Task: estimate the ML-r2SCAN result for BaLiNaH4 (P6_3).
Answer: cohesive energy (E_coh) 2.46 eV atom⁻¹

Task: estimate the ML-r2SCAN result for LuCo2ScSi (P4/mmm).
Answer: absorptive part of the interband relative permittivity at 0.5 eV 33.5